Please note that all values here are machine-learned estimates of the indicated method's results, not actual calculations or measurements. Some random noise has been added.

Note that the surrogate HSE06 hybrid DFT binding energy (positive if bound) for neutral pair from neutral constituents for interstitial Na next to interstitial Ni in diamond-cubic Ge (Fd-3m) is about 1.4 eV.
The entry for the Ta_Ge–Mo_i center in rutile germania records the surrogate HSE06 hybrid DFT E_b (neutral defects, positive if bound) as 0.6 eV.
The relaxed work of separation for the Rh (111)-on-lithium niobate-structured LiTaO₃ (10-10) interface carrying B at a coverage of 0.75 ML (remark: this method failed a lab check: a work of adhesion's change between two substrates), according to surrogate r2SCAN+rVV10, is about 1.9 J/m².
Next is a nearest-neighbor S_C–B_Si pair in 4H-SiC, where surrogate HSE06 hybrid DFT puts the binding energy (positive if they attract) (between neutral defects) at 4.65 eV.
In surrogate r2SCAN+rVV10, the relaxed adhesion energy (work per area to split the interface, minimized over which surface keeps the impurity) associated with the Co (0001)/Al-terminated γ-LiAlO2-structured LiAlO₂ (101) interface with 12.0 atoms/nm² of H (remark: this method failed a lab check: a work of adhesion's change between two substrates) is 0.61 J/m².
When an interface between Ti₃Pt₅ and Si (110) containing substitutional Mg (remark: an idealized interface) is treated with surrogate r2SCAN meta-GGA, the segregation energy (best interface site versus semiconductor bulk, negative values favour pile-up) is -3.58 eV.
Method: surrogate r2SCAN+rVV10; property: relaxed interfacial work of separation; structure: Sr (111) on anti-CdI2-structured Ta₂C (01-11) with O at an areal density of 5.0 nm^-2 between them (remark: this method has passed no lab check, and failed one on pairs that react); value: 1.5 J/m².
In this work, the solute segregation energy (energy with the dopant at its preferred interface site less that with it in the semiconductor) for the NiP/Si (110) heterointerface hosting an extra Ru atom between lattice sites (remark: an idealized interface) at the surrogate r2SCAN meta-GGA level is about -1.8 eV.
Applied to the Se-on-Si substitution at the boundary between Si (111) and a film of PtGe (remark: an idealized interface), surrogate r2SCAN meta-GGA gives the bulk-to-interface transfer energy (dopant energy at the best interface site minus that in the semiconductor) as about -1.1 eV.
What does surrogate r2SCAN meta-GGA give for the segregation energy (minimum dopant energy over interface sites minus its energy within the semiconductor) of substitutional Ga on the Ge site located at the Ge (001)/a-SiO₂ boundary (remark: an idealized interface; a learned potential made the glass)? -0.8 eV.
Next is an interstitial C atom held at a vacancy with one Sn on neighbouring lattice sites in diamond cubic Si, where surrogate HSE06 hybrid DFT puts the trap binding energy (last interstitial only, all species neutral, positive if trapped) at about 5.49 eV.
As for Hf at an interstitial site located at the Si (111)/CoSi₂ boundary (remark: an idealized interface), the interface segregation energy (lowest-energy interface site minus semiconductor bulk site) with surrogate r2SCAN meta-GGA comes out at -1.4 eV.
If you need the bulk-to-interface segregation energy for interstitial vanadium at the buried interface of ScB₁₂-covered Si (001) (remark: an idealized interface), surrogate r2SCAN meta-GGA gives -2.8 eV.
According to surrogate r2SCAN meta-GGA, the dopant segregation energy for one Mo atom in an interstitial position at the buried interface of TiIr₃-covered Si (001) (remark: an idealized interface) equals -2.1 eV.
With exchange and correlation described by surrogate r2SCAN+rVV10, the interfacial work of separation for AgMg (110)/rhombohedral MoB2-structured MoB₂ (10-14) with H at 0.33 monolayer coverage between film and substrate (remark: this method has passed no lab check, and failed one on pairs that react) is 2.1 J/m².
Property: pair binding energy (positive if bound) for neutral pair from neutral constituents; system: Br on O's site next to H on O's site in hexagonal La2O3 (P-3m1); surrogate HSE06 hybrid DFT value: 3.3 eV.
In the case of the Mn interstitial placed at the Zr₅Ge₃ (Mn5Si3 type)-on-Si (111) interface (remark: an idealized interface), the segregation energy (dopant energy at the best interface site minus that inside the semiconductor) from surrogate r2SCAN meta-GGA is -2.33 eV.
